Ag8PbMg16CdGa6S32 (space group P222) by ML-r2SCANh -> estimated energy gap 1.7 eV
intermetallic Ni3TaV8 (space group P3m1) by ML-r2SCAN -> estimated energy gap 0.0 eV
CoRh4Ir5 (space group P4/mmm) by ML-r2SCAN -> estimated energy gap 0.0 eV
La4CuGaRh2F2 (space group R-3m) by ML-r2SCAN -> estimated energy gap 0.0 eV
intermetallic Ca2LaYTi12 (space group P4/mmm) by ML-r2SCAN -> estimated energy gap 0.0 eV
palladium copper antimonide PdCu2Sb2 (space group P-3m1) by ML-r2SCAN+rVV10 -> estimated energy gap 0.0 eV
BeSiAsP (space group Cc) by ML-r2SCAN -> estimated energy gap 1.3 eV
intermetallic Hf4NbFe3 (space group P4/mmm) by ML-r2SCAN -> estimated energy gap 0.0 eV
Ag3GaO3 (space group C2/c) by ML-r2SCAN -> estimated energy gap 0.2 eV
intermetallic Sc2PtZn16 (space group R3m) by ML-r2SCAN -> estimated energy gap 0.0 eV
lithium ruthenium vanadium oxide Li2RuVO6 (space group I-4) by ML-r2SCAN -> estimated energy gap 0.9 eV
ordered LaGa2.5Al0.5 (space group Amm2) by ML-r2SCAN -> estimated energy gap 0.0 eV
YB5O9 (space group P2_1/c) by ML-SCAN -> estimated energy gap 6.3 eV
TlZn4Sb3O12 (space group R3) by ML-r2SCAN -> estimated energy gap 2.4 eV
C20H40F2CuN8O6 (space group P-1) by ML-r2SCAN+rVV10 -> estimated energy gap 1.8 eV
lanthanum titanium vanadium arsenide La7Ti7V5As17 (space group P-3m1) by ML-r2SCAN -> estimated energy gap 0.0 eV
Cs4Pd(PO4)2 (space group P-1) by ML-r2SCAN -> estimated energy gap 2.5 eV
TeO3 (space group Cmcm) by ML-r2SCAN+rVV10 -> estimated energy gap 1.5 eV
Ba3SeO6 (space group R-3) by ML-r2SCAN+rVV10 -> estimated energy gap 3.5 eV
manganese vanadium rhodium oxide MnV3RhO8 (space group P2_1) by ML-r2SCAN+U+rVV10 -> estimated energy gap 0.7 eV
intermetallic Hf3CuZn3 (space group Pban) by ML-r2SCAN -> estimated energy gap 0.0 eV
intermetallic Co3Rh2Ir4 (space group C2/m) by ML-r2SCAN -> estimated energy gap 0.0 eV
Zn6NiPd (space group P63/mmc) by ML-r2SCAN -> estimated energy gap 0.0 eV
C16H20MnN8O6 (space group P-1) by ML-r2SCAN+rVV10 -> estimated energy gap 1.5 eV